Estimates, from a fitted model

# ML-estimated formation enthalpy [eV per atom]; ML-estimated melting point [K]
Ta<sub>3</sub>Si -0.35 2625
Mg<sub>2</sub>Ag<sub>2</sub>Sb<sub>4</sub>WO<sub>16</sub> -1.77 1384
La<sub>10</sub>In<sub>3</sub> (space group P-43m) -0.36 1326
LiAl<sub>3</sub> -0.12 945
Ce<sub>5</sub>In<sub>3</sub> -0.51 1365
LiCaO2 -2.48 1675
CuSO<sub>3</sub> -1.14 694
AlSn<sub>3</sub> -0.08 624